Na2LiTlS2 [R-3] / ML-r2SCAN / ε_elec from r2SCAN: 4.89
amorphous La42Ni41Mg17 oxide / ML-r2SCAN with HSE06's shift (remark: a learned potential made the glass; this method failed a lab check) / predicted Tauc band gap: 4.14 eV